Estimates, from a fitted model

# ML-estimated static permittivity
Tm0.3Cr1.7TiO5: 26.4
BrF4Rb: 5.6
K2S3Tl4: 15.8
ErTi0.97Pb0.03TaO6: 28.7
NiO6P2: 6.0
Sr2Tb0.99Nd0.01NbCe0.018O6.04: 29.4
F3P: 5.1
BeNa4P2: 9.2
LiMg0.9Zn0.1AsO4: 7.5
AlInSb2: 14.0
P-1 Nb4Co2O13: 22.4
MgNb2O8Ti: 24.9
CaNb4S11 (P6322, hexagonal): 27.9
BiGdO8P2: 15.3
Ca2CrO6Sr: 11.4
TaAlBr8: 5.0